Estimated by a model fitted to DFT

formula; theory; remark; result
P63/mmc Ti2InN(10-10) deposited on P42/mnm SnO2(110); ML-estimated r2SCAN+rVV10; this method failed a lab check: work of separation; work of separation per unit area 2.1 J/m²
F-43m ZnTe(110) on R-3c Ba3W2O9(01-12); ML-estimated r2SCAN+rVV10; -; work of separation per unit area 0.5 J/m²
Pm-3m CoAl(100) deposited on Pm-3m BaNbO3(100); ML-estimated r2SCAN+rVV10; -; work of separation per unit area 4.8 J/m²
Fm-3m NiSi2(110) deposited on I4/mmm NbGa3(112); ML-estimated r2SCAN+rVV10; -; work of separation per unit area 2.2 J/m²
I4/mcm CoSn2(110) deposited on Fd-3m HfMo2(111); ML-estimated r2SCAN+rVV10; -; work of separation per unit area 4.4 J/m²
Pm-3m Fe4N(110) deposited on R-3m Sb2Te3(0001); ML-estimated r2SCAN+rVV10; this method failed a lab check: work of separation; work of separation per unit area 1.8 J/m²
Fm-3m Co2MnSn(100) deposited on Fd-3m MgCu2(111); ML-estimated r2SCAN+rVV10; -; work of separation per unit area 3.5 J/m²
P63/mmc Hf2S(0001) deposited on I4/mcm TlSe(211); ML-estimated r2SCAN+rVV10; this method failed a lab check: work of separation; work of separation per unit area 3.8 J/m²
P-3m1 CaMg2N2(10-11) deposited on C2/m HgCdO2(11-1); ML-estimated r2SCAN+rVV10; -; work of separation per unit area 1.6 J/m²
Al(111) on La2SiO5(−101) (X1 oxyorthosilicate structure); ML-estimated r2SCAN+rVV10; this method failed a lab check: a work of adhesion's change between two substrates; interface separation energy 1 J/m²
P63/mmc Be(0001) deposited on Pm-3m SrTl(111); ML-estimated r2SCAN+rVV10; -; work of separation per unit area 1.8 J/m²
Pm-3n V3Si(100) on I4/mmm TiAl3(112); ML-estimated r2SCAN+rVV10; -; work of separation per unit area 3.6 J/m²